Calculated results with some random noise added

ferroelectric orthorhombic hafnium dioxide, Zr on the Hf site adjacent to Mg on the Hf site / approximate hybrid DFT (HSE06) (remark: the host may rearrange around Mg_Hf–Zr_Hf(+1); the host may rearrange around Mg_Hf(+1)) / E_bind (Fermi level at the host's own trapped hole's level, isolated defects minus complex) 0.56 eV
alpha-aluminium oxide [R-3c], O vacancy adjacent to Y on the Al site / approximate hybrid DFT (HSE06) / E_bind ((Y_Al–V_O)′ formed from Y_Al× + V_O′, isolated defects minus complex) 1.71 eV